Estimated by a model fitted to DFT

## monoclinic HfO₂, Mn–F complex (Mn(Hf)–Fᵢ)
ML-estimated DFT-HSE06 results
Eb (EF = Ev + Eg/2, energy released on pairing): 0.21 eV

## InP (space group F-43m), Ti migration by the interstitial mechanism, zinc-blende, charge 0
ML-estimated DFT-r2SCAN results
migration barrier: 1.22 eV

## ZrO₂ (space group #137), interstitial Pd (Pdᵢ) diffusion, tetragonal, q=+3
estimated DFT-r2SCAN results
migration barrier: 2.36 eV

## CaF₂ (space group #225), Be–Cl complex (Beᵢ–Clᵢ)
estimated DFT-HSE06 results
remark: shallow levels aren't counted
trap level Et − Ev (-/+): 7.37 eV

## wurtzite GaN (space group P63mc), Cl on N's site next to Y on Ga's site
ML-estimated DFT-HSE06 results
Eb (Cl(N)²⁺ + Y(Ga)⁰ -> (Cl(N)–Y(Ga))²⁺, energy released on pairing): 0.13 eV

## C-type Sc₂O₃, N–P complex (N(O)–P(Sc))
ML-estimated DFT-HSE06 results
Eb (neutral defects, energy released on pairing): 2.57 eV

## alpha-SnO, pair made of an O monovacancy and vanadium at an interstitial site
surrogate DFT-HSE06 results
Eb (V(O)⁰ + vanadiumᵢ²⁺ -> (V(O)–vanadiumᵢ)²⁺, energy released on pairing): 0.94 eV

## beta-Ga2O3 (space group C2/m), Sn on Ga's site next to Y on Ga's site
ML-DFT-HSE06 results
Eb (neutral defects, energy released on pairing): -0.03 eV